A fitted model's guesses for known or invented materials (not first-principles results):

We ran an ML model of the study of a defect (r²SCAN, against HSE06's band edges) on a Ni interstitial in Be2Sn2AsP3 (space group No. 5) (remark: further charges may be stable) and found that its mid-gap defect formation energy in the most favourable chemical-potential limit is 1.82 eV. When O on P's site in P (space group Cmce) (in the growth that favours it most) is calculated with ML-r²SCAN+rVV10 with HSE06 band edges (remark: further charges may be stable), the defect formation energy at mid-gap is 2.06 eV. We ran ML-r²SCAN with HSE06 band edges on a Gd interstitial in SiC (space group No. 160) (in the growth that favours it most) (remark: further charges may be stable) and found that its defect formation energy at mid-gap is 7.66 eV. When an In monovacancy in InW4Se8 (space group No. 216) (in the growth that favours it most) is calculated with ML-r²SCAN+rVV10 with HSE06 band edges (remark: further charges may be stable), the defect formation energy at mid-gap is 1.43 eV. We ran ML-r²SCAN with HSE06 band edges on N on O's site in LiTaO3 (space group R3c) (in the growth that favours it most) (remark: further charges may be stable) and found that its defect formation energy at mid-gap is 1.90 eV. We ran ML-r²SCAN with HSE06 band edges on F substituting for Se in ullmannite-type BiIrSe (in the growth that favours it most) (remark: further charges may be stable) and found that its defect formation energy at mid-gap is 2.04 eV. When an O interstitial in Ga2Ti3O7 (space group No. 11) (in the growth that favours it most) is calculated with ML-r²SCAN with HSE06 band edges (remark: further charges may be stable), the defect formation energy at mid-gap is 1.09 eV. When Si substituting for N in MgGaGeN3 (space group No. 156) is calculated with an ML model of the study of a defect (r²SCAN, against HSE06's band edges, with one trapped carrier's self-interaction removed) (remark: further charges may be stable), the mid-gap defect formation energy in the most favourable chemical-potential limit is 5.82 eV.